Fe3Sb(NbO4)4 (space group Pm, #6) was studied in ML-DFT-HSE06, where its predicted bandgap energy equals 2.04 eV.
C7H12AgN5S3 (space group P-1, #2) was studied in ML-DFT-HSE06, where its predicted bandgap energy equals 4.29 eV.
Within ML-DD-RSH-CAM with spin-orbit coupling, BiMgO3 (space group R3) is found to have a predicted bandgap energy of 2.77 eV.
Within ML-DFT-HSE06, RaBi2F8 (space group C2/m, #12) is found to have a predicted bandgap energy of 5.80 eV.
Li2HAs3O9 (space group P1, #1) was studied in ML-DFT-HSE06, where its predicted bandgap energy equals 5.29 eV.
Within ML-DFT-HSE06, Ca6Te4MoSO20 (space group P-1, #2) is found to have a predicted bandgap energy of 3.58 eV.
Hf2BC (space group Cmcm, #63) was studied in ML-DFT-HSE06, where its predicted bandgap energy equals 0.00 eV.
LiMgZnBeInSe5 (space group P1, #1) was studied in ML-DFT-HSE06, where its predicted bandgap energy equals 2.90 eV.
Li2PbO2 (space group Cmcm, #63) was studied in ML-HSEsol, where its predicted bandgap energy equals 2.77 eV.
Al5HfO9 (space group P-1) was studied in ML-DFT-HSE06, where its predicted bandgap energy equals 1.11 eV.
Within ML-DFT-HSE06, Fr2KGdF6 (space group P-1, #2) is found to have a predicted bandgap energy of 7.78 eV.
Within ML-DFT-HSE06, Y3ScFe8Sb12 (space group Cmm2) is found to have a predicted bandgap energy of 0.00 eV.
Within ML-DFT-HSE06, Ba6HfZn2GaMo2 (space group R3m) is found to have a predicted bandgap energy of 0.00 eV.
Fe2MoO6 (space group I41/acd, #142) was studied in ML-DFT-HSE06, where its predicted bandgap energy equals 2.99 eV.
Within ML-GW (G₀W₀@HSE06), Zr4Ga2S (space group Pbam, #55) is found to have a predicted bandgap energy of 0.16 eV.
RbZrS2F (space group P21/m, #11) was studied in ML-DFT-HSE06, where its predicted bandgap energy equals 2.63 eV.
Sc9H19NNd7 (space group P1) was studied in ML-DFT-HSE06 (remark: 4f levels left out), where its predicted bandgap energy equals 0.00 eV.
Sr3PdAs4 (space group Pc, #7) was studied in ML-DFT-HSE06, where its predicted bandgap energy equals 0.09 eV.
PdTa2Se4 (space group Cmce, #64) was studied in ML-DFT-HSE06, where its predicted bandgap energy equals 0.00 eV.
Lu3CuO4F3 (space group P-43m) was studied in ML-DFT-HSE06, where its predicted bandgap energy equals 3.71 eV.
Within ML-DD-r2SCANH, GaNO4 (space group Cmmm, #65) is found to have a predicted bandgap energy of 4.69 eV.
Within ML-GW (G₀W₀@r2SCAN), narsarsukite (Na2TiSi4O11) is found to have a predicted bandgap energy of 6.90 eV.
Ti2Ag2InGa (space group I-42d, #122) was studied in ML-DFT-HSE06, where its predicted bandgap energy equals 0.50 eV.
Within ML-DD-RSH-CAM with spin-orbit coupling, Mg6NbSb2N9 (space group C2/m, #12) is found to have a predicted bandgap energy of 3.02 eV.